Machine-learning estimates, not calculations

ML-HSE06 predicts that C substituting for Si next to a single Si interstitial in silicon has a binding energy (positive if they attract) (C_Si(0) + Si_i(-1) → C_Si–Si_i(-1)) of 1.48 eV.
surrogate HSE06 predicts that a nearest-neighbor pair of a Se_O substitution and arsenic at a silicon site in α-quartz SiO2 (remark: shallow levels aren't counted) has a ε(+1/-1) above the valence band maximum of 4.32 eV.